LaTh2CuAs4 (space group I-42d) was studied in ML-HSE06, where its predicted band gap equals 0.43 eV.
NaAgBa4Y2O8 (space group R-3m) was studied in ML-r2SCAN, where its K_0 equals 85 GPa.
the ZrPt3/GaAs(110) interface was studied in ML-r2SCAN, where its areal energy density of the interface equals 0.92 J/m².
a film of tetragonal BaCu2O2(101) on tetragonal CaMoO4(112) was studied in ML-r2SCAN+rVV10 with HSE06 band edges, where its valence band offset (BaCu2O2 relative to CaMoO4) equals 3.40 eV.
Within ML-r2SCAN+rVV10, a film of tetragonal Rb2CaH4(001) on tetragonal BaWO4(001) (remark: this method failed a lab check) is found to have a W_sep of 0.49 J/m².
N replacing S (N_S) in emplectite (BiCuS2) was studied in ML-HSE06 (remark: further charges may be stable), where its acceptor level (0/-) above E_v equals 0.06 eV.
Within ML-r2SCAN, Sc3GaAgS8O7 (space group C2) (at 300 K) is found to have a lattice contribution to thermal conductivity in the isotopically pure limit of 1.50 W/(m K).
In0.3125Ga0.6875As0.0625Sb0.9375/In0.9375Al0.0625As on GaSb(001) was studied in ML-HSE06+SOC (remark: this method failed a lab check), where its valence band offset (In0.3125Ga0.6875As0.0625Sb0.9375 relative to In0.9375Al0.0625As) equals 0.67 eV.
a-P0.8Ga0.2O2.3 on top of 3C-SiC was studied in ML-r2SCAN with hybrid band edges (remark: a learned potential made the glass; this method failed a lab check), where its conduction band offset (P0.8Ga0.2O2.3 relative to 3C-SiC) equals 3.38 eV.
Cr3W(1 0 4) surface (space group P4/mmm) was studied in ML-r2SCAN, where its electron work function equals 4.74 eV.
An Al self-interstitial (Al_i) in MgAl2O4 (space group Fd-3m) (under the most favorable growth conditions for the defect) was studied in ML-r2SCAN with HSE06 band edges (remark: further charges may be stable), where its formation energy (E_F = E_g/2) equals 3.17 eV.
Within ML-r2SCAN, amorphous TiTa (atomic ratio Ti:Ta = 66:34) (remark: a learned potential made the glass; the modulus is about 15% above a fully relaxed glass's) is found to have a Young's modulus E of 95 GPa.
The (11-24) surface of ZnBN (space group P63/mmc) was studied in ML-r2SCAN, where its specific surface energy equals 0.56 J/m².
amorphous Ta–Zr–O (27.1 at.% Ta, 1.7 at.% Zr and 71.2 at.% O) was studied in ML-r2SCAN (remark: a learned potential made the glass), where its ε_s equals 19.6.
Within ML-r2SCAN, Li4V4Cu7NiO16(0 1 0) surface (space group P-1) is found to have a specific surface energy of 0.62 J/m².
Within ML-r2SCAN, Mg9Ge2S8(11-20) surface (space group R3m) is found to have an E_vac − E_VBM of 4.43 eV.
Cs2ZrBi2 (space group Aem2) was studied in ML-HSE06, where its formation energy equals -0.49 eV per atom.
Within ML-r2SCAN+rVV10, a film of rhombohedral Ca2Pt3O8(0001) on hexagonal Hf(10-10) (remark: this method failed a lab check) is found to have a W_sep of 6.09 J/m².
LiBaAs (space group F-43m) was studied in ML-HSE06, where its predicted band gap equals 1.50 eV.
Within ML-r2SCAN+rVV10 with HSE06 band edges, P42/nmc ZrO2(101) on P-3m1 PtS2(0001) is found to have a valence band offset (ZrO2 relative to PtS2) of -2.03 eV.
IrPt4Au(2 0 1) surface (space group C2/m) was studied in ML-RPBE, where its RPBE ΔE_ads(*C) equals 2.23 eV.
Within ML-r2SCAN, amorphous Zn40Sn23Ga22Al15 oxide (remark: a learned potential made the glass) is found to have an ε_s of 12.6.
cubic MgAu(110) deposited on cubic Lu2O3(110) was studied in ML-r2SCAN+rVV10 with HSE06 band edges (remark: this method failed a lab check), where its E_c − E_F at the interface equals 1.73 eV.
bilayer LuEuCl was studied in ML-r2SCAN+rVV10 (remark: this method failed a lab check), where its work of separation W_sep equals 0.310 J/m².